Crystal	Theory	Remark	Ideal work of separation [J m⁻²]
Ni(001)/Pd2Si(11−21)	ML-r²SCAN+rVV10	this method failed a lab check	3.77
CoAl(110)/Mg-ended KMgF3(001)	ML-r²SCAN+rVV10	this method failed a lab check	0.46
Ni(001)/Y2Si2O7(111)	ML-r²SCAN+rVV10	this method failed a lab check	1.26
Pd(111) on ZrN(001) (rock salt structure)	ML-r²SCAN+rVV10	this method failed a lab check	3.58